Values estimated by a neural network for real and hypothetical materials (not calculations)

Task: estimate the ML-r2SCAN with HSE06 band edges result for N on O's site in LaSb3O9 [Cmcm] (in the growth that favours it most) (remark: further charges may be stable).
Answer: defect formation energy at mid-gap 3.88 eV

Task: estimate the ML-r2SCAN+rVV10 result for cubic ZrO₂ (110) covered by orthorhombic GeS (100) (remark: this method failed a lab check).
Answer: interfacial work of separation 0.85 J m⁻²

Task: estimate the ML-r2SCAN meta-GGA result for a dilute Sn solute in Mo.
Answer: impurity solution energy relative to its pure element 0.58 eV

Q: What does ML-r2SCAN+rVV10 give for Br₅ClRb₂Ti [#107]?
A: The compression modulus is 17.7 GPa.

Q: What does ML-r2SCAN on a learned potential's paths give for As vacancy (Vac_As) diffusion in As₂Ca₆Pt [#189] (path: the easiest)?
A: The migration barrier is 1.81 eV.

Q: What does ML-r2SCAN+rVV10 with HSE06 band edges give for a hexagonal Cr₂AlC (0001)/rhombohedral FeBO₃ (101̄4) stack (remark: this method failed a lab check)?
A: The electron injection barrier is 1.07 eV.

Q: What does ML-r2SCAN meta-GGA give for amorphous Si18.7Al17.5Y4.5O37.4N22 (remark: a learned potential made the glass)?
A: The ΔE_form is -2.35 eV atom⁻¹.

Q: What does ML-HSE06 hybrid DFT give for C₂₄H₂₄MnN₂O₈ [#2]?
A: The predicted band gap Eg is 2.67 eV.

Task: estimate the ML-r2SCAN with HSE06 band edges result for MgGa2 on AlAs(001) (remark: this method failed a lab check).
Answer: electron injection barrier 0.69 eV

Q: What does ML-r2SCAN meta-GGA give for Fe₆MoNi₉V₆ [#44]?
A: The compression modulus is 193 GPa.

Task: estimate the ML-r2SCAN+rVV10 result for the (001) surface of CsYO2 [P4/nmm].
Answer: ionization potential (IP) 2.95 eV

Task: estimate the ML-r2SCAN meta-GGA result for Ca₂Ge₃Pt₅ [#72].
Answer: plasma energy ħω_p 2.91 eV

Q: What does ML-r2SCAN, quasi-harmonic to first order give for BaMg6In6 [Immm]?
A: The mean linear thermal expansion coefficient at room temperature from r2SCAN is 20.6 10⁻⁶/K.

Q: What does ML-HSE06 hybrid DFT give for Ga7NiTe11 [P63/mmc]?
A: The optical permittivity ε_opt is 9.4.

Task: estimate the ML-r2SCAN+U result for Ca₂O₆SnTi [#156].
Answer: direction-averaged coefficient of linear thermal expansion (CLTE) at room temperature 8.6 10⁻⁶/K

Task: estimate the ML-r2SCAN meta-GGA result for CaO₈Sn₃Sr [#166].
Answer: me* 0.36 m₀

Q: What does ML-r2SCAN meta-GGA give for Ge₃Ni₇Sr₂Zr₃ [#87]?
A: The predicted band gap Eg is 0.00 eV.

Task: estimate the ML-r2SCAN+rVV10 with HSE06 band edges result for a tetragonal MoO₂ (001)/orthorhombic SrGd₂O₄ (001) stack (remark: this method failed a lab check; 4f levels left out).
Answer: electron injection barrier 2.18 eV

Q: What does ML-r2SCAN meta-GGA give for CuLi₂S₄Si [#2]?
A: The predicted band gap Eg is 0.00 eV.

Q: What does ML-r2SCAN meta-GGA give for a (105) slab of GaIr₆Ru [#141]?
A: The specific surface energy is 2.42 J m⁻².

Task: estimate the ML-r2SCAN+U+rVV10 result for Rb2MnTlPb2Br6Cl3 [P-1].
Answer: me* 0.78 m₀

Q: What does ML-r2SCAN+rVV10 give for glassy GeNH (atomic ratio Ge:N:H = 29:56:15, 2.112 g/cm3) (remark: a learned potential made the glass)?
A: The per-atom formation energy is -0.19 eV atom⁻¹.

Q: What does ML-r2SCAN meta-GGA give for WIr on InAlP2(001)?
A: The interface energy is 0.93 J m⁻².

Q: What does ML-r2SCAN+rVV10 with HSE06 band edges give for the Pd_P defect in GaPSiSr₂ [#11] (at the defect's most favorable μ limit) (remark: further charges may be stable)?
A: The defect formation energy at mid-gap is 0.93 eV.